# Machine-learning estimates (not calculations)

* Ba$_{4}$MgCu$_{2}$Cl$_{12}$ in P2$_{1}$/c: ML-r2SCAN+rVV10 electron effective mass m* 0.6 mₑ
* MnTaVO$_{6}$ in P-31c: ML-r2SCAN+U (remark: without LO-TO splitting) top zone-centre optical mode 774 cm^-1
* AgNbO3/Ba0.5Ca0.5ZrO3 on K0.5Ag0.5Ta0.75Sb0.25O3(001): an ML model of a dielectric-dependent hybrid with spin–orbit coupling (remark: this method failed a lab check) ΔE$_{v}$ (AgNbO$_{3}$ relative to Ba$_{0.5}$Ca$_{0.5}$ZrO$_{3}$) 1.2 eV
* CsReTeCl$_{3}$ in Ama2: ML-r2SCAN+rVV10 electron effective mass m* 5 mₑ
* Cu$_{2}$BeGeSe$_{4}$ in I-42m, (110) surface plane: ML-DFT-r2SCAN surface energy 0.4 J/m²
* Cr$_{3}$TiTe$_{8}$ in R-3m, (11-26) surface plane: ML-r2SCAN+rVV10 surface energy 0.5 J/m²
* amorphous Se$_{40}$Te$_{33}$Si$_{14}$Ga$_{13}$: ML-r2SCAN+D3 (remark: a learned potential made the glass) estimated E$_{g}$ (without band tails) 1.3 eV
* ScSe in P6$_{3}$/mmc, interstitial scandium diffusion, path: the easiest: ML-r2SCAN+rVV10 on a learned potential's paths E$_{m}$ 1.0 eV